crystal  space group  theory  estimated band gap with spin-orbit coupling [eV]
YGeO2N  C2  ML-HSE06  4.53
BaSi2P2  P42mc  ML-HSE06  1.35
CaN2Cl2  C2/m  ML-HSE06  7.20
Zr2Cr5N5  Pmc21  ML-r²SCAN  0.00
C14H10Bi4  P-1  ML-HSE06  1.77
Ni5Mg3  Cmmm  ML-r²SCAN  0.00
Hf2Pd5Fe  Pbam  ML-r²SCAN  0.00
Al32Sb2Te15S31  P1  ML-HSEsol  1.98
CaLaMgSbO6  P63  ML-HSE06  5.45
Cs5RbLi6As4  R32  ML-HSE06  1.42
BaMg2Ti2O7  Imm2  ML-HSE06  3.94
Ta3Al  P4/mmm  ML-r²SCAN  0.00
Ba3Pb2TiO9  P-3m1  ML-HSE06  1.76
BiAl(BO3)2  R-3  ML-HSE06  4.43
Cd3Sn(SH)SeS2Cl  P21/m  ML-HSE06+D3  2.27
Hf2Ru5ZnC2  P4/mbm  ML-r²SCAN  0.00